crystal & symmetry & system & theory & remark & result \\
\hline
Cu$_3$Re$_3$P$_{13}$ & R$\bar{3}$ & - & ML-r²SCAN & - & plasma frequency 1.85 eV \\
In$_{17}$Al$_{15}$O$_{48}$ & P$\bar{1}$ & Mg-on-Al substitution & ML-HSE06 & further charges may be stable & transition level above valence band (0/-1) 0.73 eV \\
Cs$_2$TeCl$_6$(100)/Ge(111) junction, lattice match 4 & - & - & ML-r2SCAN+rVV10 with HSE06 band edges & - & valence offset (film less substrate) -2.00 eV \\
Ti3N4 & I23 & (301) surface & ML-r²SCAN & - & ionization energy 5.32 eV \\
interface of AlGaAs (Al content 75%) with AlP on In$_{0.0625}$Ga$_{0.9375}$As(001) & - & - & ML-HSE06 with spin–orbit coupling & this method failed a lab check & hole barrier from the first layer into the second 0.47 eV \\
interface of InGaAs (In content 12.5%) with Al$_{0.5625}$Ga$_{0.4375}$As$_{0.9375}$Sb$_{0.0625}$ on AlAs$_{0.6875}$Sb$_{0.3125}$(110) & - & - & ML-HSE06 with spin–orbit coupling & this method failed a lab check & electron barrier from the first layer into the second 0.62 eV \\
Ag3Au5S4 & Pna21 & - & ML-r2SCAN and r2SCAN+rVV10 & - & static dielectric constant 12.5 \\
VIr7 & I4/mmm & (114) surface & ML-RPBE & - & adsorption energy of C by RPBE 1.37 eV \\
FeSi$_2$P$_{18}$Pt$_5$ & P2$_1$/c & - & ML-HSE06 & - & electronic permittivity 15.9 \\
InGaSbAs & P3m1 & - & ML-r²SCAN & - & bulk modulus 54 GPa \\
niobium-calcium-selenium glass (39 at.% Nb, 32 at.% Ca and 29 at.% Se) & - & - & ML-r2SCAN+rVV10 & a learned potential made the glass & density 4.41 g/cm³ \\
LaPtGe & Pnma & - & ML-r²SCAN & - & plasma frequency 3.27 eV \\
Sr$_2$PtBi$_2$ & C2/m & - & ML-r2SCAN+rVV10 & - & bulk modulus 46.9 GPa \\
Ti & P6$_3$/mmc & Cu in dilute solid solution & ML-r²SCAN & - & heat of solution from its element 0.38 eV \\
NiB in contact with GaSb(001) & - & - & ML-r2SCAN with HSE06 band edges & this method failed a lab check & electron barrier 0.36 eV \\
(010)-oriented Ca$_3$C$_3$Cl$_2$ surface & Cmcm & - & ML-r2SCAN+rVV10 & - & ionization energy 4.31 eV \\
VO & Pmmn & at 300 K & ML-r2SCAN+U & - & isotopically pure lattice thermal conductivity 63 W/(m K) \\
Ta3Ga & P42/n & neutral Ta vacancy, Ta-rich & ML-r²SCAN & - & formation energy 2.84 eV \\
Ba$_2$Pd$_4$SnSi$_3$ & P$\bar{4}$m2 & - & ML-r²SCAN & - & plasma frequency 4.38 eV \\
UMn$_6$Ge$_6$ & Immm & neutral U vacancy, U-rich & ML-r²SCAN & - & formation energy 2.40 eV \\
CaTi2S4 & P-1 & - & ML-HSE06 & - & estimated band gap 1.23 eV \\
(100)-oriented FrRb$_2$As surface & Fm$\bar{3}$m & - & ML-r²SCAN & - & ionization energy 1.46 eV \\
film of Al(100) on ZnGeAs$_2$(100) & - & - & ML-r2SCAN+rVV10 with HSE06 band edges & this method failed a lab check & electron barrier 0.68 eV \\
KTa₀.₇₅Nb₀.₂₅O₃/Na₀.₅Ag₀.₅TaO₃ heterojunction (substrate: BiAl₀.₂₅Sc₀.₇₅O₃(001)) & - & - & an ML model of a dielectric-dependent hybrid with spin–orbit coupling & this method failed a lab check & hole barrier from the first layer into the second -0.56 eV \\